Surrogate-model predictions

When K3As(0001) on top of ZnTiO3(0001) is calculated with ML-estimated r²SCAN+rVV10, the separation work is 1.04 J/m^2.
When HfC(001) with a Ba(110) overlayer is calculated with ML-estimated r²SCAN+rVV10 (remark: this method has passed no lab check, and failed one on pairs that react), the ideal work of separation (W_sep) is 1.26 J/m^2.
When ZrGe2(010) on top of KTbS2(10-11) is calculated with ML-estimated r²SCAN+rVV10 (remark: this method failed a lab check: work of separation), the separation work is 0.98 J/m^2.
When Mg2Sn(111) on top of BaNiO3(10-10) is calculated with ML-estimated r²SCAN+rVV10, the separation work is 1.51 J/m^2.
We ran ML-estimated r²SCAN+rVV10 on CoGe2(110) on top of FeSe2(101) (remark: this method failed a lab check: work of separation) and found that its separation work is 1.83 J/m^2.
We ran ML-estimated r²SCAN+rVV10 on P-62m TaN(11-20) on Pm-3m NbIr3(100) and found that its separation work is 3.82 J/m^2.
We ran ML-estimated r²SCAN+rVV10 on NiB(111) on top of WC(10-11) and found that its separation work is 4.38 J/m^2.
When Ti2N(110) on top of YPO4(100) is calculated with ML-estimated r²SCAN+rVV10 (remark: this method failed a lab check: work of separation), the separation work is 1.71 J/m^2.
We ran ML-estimated r²SCAN+rVV10 on Pm-3m CoGa(111) on P213 RhSi(100) and found that its separation work is 3.89 J/m^2.
When ZrSi2(010) on top of K2PtCl4(201) is calculated with ML-estimated r²SCAN+rVV10 (remark: this method failed a lab check: work of separation), the separation work is 1.66 J/m^2.
When ZrNi3(10-11) on top of NbAs2(001) is calculated with ML-estimated r²SCAN+rVV10, the separation work is 3.65 J/m^2.
We ran ML-estimated r²SCAN+rVV10 on P63/mmc Ru(0001) on Fm-3m HfN(100) and found that its separation work is 3.46 J/m^2.
We ran ML-estimated r²SCAN+rVV10 on Cmc21 Cs2S3(010) on Cmcm AgCuS(010) and found that its separation work is 0.34 J/m^2.
When NbRh3(110) on top of SnF3(110) is calculated with ML-estimated r²SCAN+rVV10 (remark: this method failed a lab check: work of separation), the separation work is 2.13 J/m^2.
When HoHg(110) on top of YB2(10-11) is calculated with ML-estimated r²SCAN+rVV10, the separation work is 2.24 J/m^2.
When P63/mmc V2AlC(0001) on I41/amd Sn(100) is calculated with ML-estimated r²SCAN+rVV10, the separation work is 3.28 J/m^2.